Estimates, from a fitted model

Columns: ML-estimated volume per atom [Å³]; ML-estimated total thermal conductivity [W m⁻¹ K⁻¹]
Al2CuBr8: 31, 0.79
CsLa3CoSiO8: 15.3, 1.6
LiZnBNa$_2$O$_{11}$: 11.8, 1.7
HfBiS: 23, 7.4
CaMgF$_4$: 12.4, 5.0
Ce$_8$Ni$_4$Br$_7$: 27, 1.3
Fe3Ce2Se2 (C2/m): 19.7, 2.6
Dy$_4$Si$_2$Se$_3$O$_7$ (I4$_1$/amd, no. 141): 15.2, 2.6
CdF3: 14.1, 2.8
HfRu2: 16.0, 11
AgBiO$_2$: 17.5, 1.8
LaRh$_2$N$_2$C: 14.2, 7.3
Li$_3$AlTe$_3$: 27, 1.9
Ho$_2$LiSbS$_5$: 22, 1.1
K$_4$Nb$_{11}$Al$_2$O$_{20}$Br: 13.6, 2.9
I$_{11}$CO$_{11}$F$_2$: 22, 0.8
HfSeSO$_7$: 14.0, 2.3
NaZr$_2$As$_3$S$_{12}$: 24, 1.5
K$_3$LaI$_6$: 46, 0.58
Cs$_{20}$Si$_3$Ir$_8$O$_{12}$: 29, 0.71
RbEu(MoO4)2 (P2/c): 15.3, 2.8
MoCr$_2$C$_2$: 9.7, 16
Rb$_{1.54}$Cu$_{2.5}$Ti$_{5.5}$O$_{16}$: 12.4, 2.5
BaBiW2O8: 14.4, 1.4
Li$_3$GaTe$_3$: 26, 1.8
Co$_{12}$Ga$_6$Hf: 12.4, 9
CaNiBAs$_2$H$_3$O$_{10}$: 10.3, 2.0
PrAl3B3.76Mg0.24O12: 9.2, 6.2
TaOCl2: 20, 3.5
Ba2LiTa3O10: 13.7, 1.7
Fe$_3$P$_4$O$_{13}$: 11.3, 3.3
CsCoH$_4$SO$_6$F: 12.4, 1.2